Rough figures, taken from calculations and perturbed at random

| compound | space group | system | theory | remark | result |
|---|---|---|---|---|---|
| monoclinic HfO2 | - | extra, interstitial fluorine atom paired with a hydrogen interstitial | approximate HSE06 | F_i–H_i can rearrange into a lower defect | thermodynamic +1/0 level above the valence band 1.53 eV |
| alpha-GaN | - | substitutional C on the N site paired with P substituting for N at nearest-neighbour distance | approximate HSE06 | - | E(0/-1) − E_VBM 1.31 eV |
| 4H-SiC | - | C vacancy | approximate HSE06 | - | (0/-1) level measured from the valence band maximum 2.7 eV |
| rock-salt MgO | - | B_Mg-V_O pair | approximate HSE06 | B_Mg–v_O can rearrange into a lower defect | thermodynamic +2/+1 level above the valence band 3.85 eV |
| monoclinic ZrO2 | P21/c | Si substituting for Zr with the F interstitial as its nearest neighbour | approximate HSE06 | some electrons of Si_Zr–F_i(-3) may be the host's own; Si_Zr–F_i can rearrange into a lower defect | -1/-3 charge-state transition energy above the VBM 5.27 eV |
| HfZrO4 | Pc | Ga on Hf's site next to Ti on Hf's site, an ordered alloy | approximate HSE06 | the host may rearrange around Ga_Hf–Ti_Hf(+1); the host may rearrange around Ga_Hf–Ti_Hf(+2) | transition level above valence band (+2/+1) 1.13 eV |
| bixbyite Sc2O3 | - | 1NN complex of an empty Sc lattice site with the O monovacancy | approximate HSE06 | the host may rearrange around v_O–v_Sc(+2) | thermodynamic charge transition level (+2/-1) from the valence band 1.65 eV |
| rutile SnO2 | - | Al on Sn's site next to a vacancy of O | approximate HSE06 | at or just beyond a band edge in HSE06 | ε(+1/0) − E_V 2.8 eV |
| α-Al2O3 | - | Ti at a site normally held by Al as a nearest neighbour of H at an interstitial site | approximate HSE06 | - | 0/-1 level, VBM-referenced 5.17 eV |
| In0.5Ga0.5As, with In and Ga in alternate (001) planes (the real alloy is mostly random) | - | V_In vacancy | approximate HSE06 | v_In can rearrange into a lower defect | 0/-1 thermodynamic level (from VBM) -0.06 eV |